All values below are estimates from a machine-learned model of what the named method would give, not calculations or measurements. Some random noise has been added.

In this work, the binding energy (positive if they attract) (between neutral defects) for a defect pair of a substitutional H impurity at the O site and Al in an interstitial position in anatase titanium dioxide (I4_1/amd) at the ML-predicted HSE06 level is 1.10 eV.
What does ML-predicted HSE06 give for the E_bind for neutral defects (> 0 is attractive) of N on Se's site next to interstitial S in zinc-blende ZnSe (F-43m)? 2.2 eV.
For a vacancy of Sr next to interstitial Nb in tetragonal SrTiO3 (I4/mcm), the binding energy (positive if they attract) (between neutral defects) at the ML-predicted HSE06 level of theory is 7.3 eV.
The entry for C_i–Te_O in cubic scandium oxide records the ML-predicted HSE06 binding energy (positive if they attract) (between neutral defects) as about 0.9 eV.
Turning to Br on As's site next to Cd on In's site in CuAu-I ordered InGaAs2 (P-4m2, an ordered alloy), the ML-predicted HSE06 pairing energy (neutral pair from neutral constituents, positive means attraction) amounts to 1.3 eV.
For Pd on Y's site next to Sb on O's site in cubic Y2O3 (Ia-3), the ML-predicted HSE06 association energy (neutral pair from neutral constituents, isolated defects minus complex) is 3.6 eV.
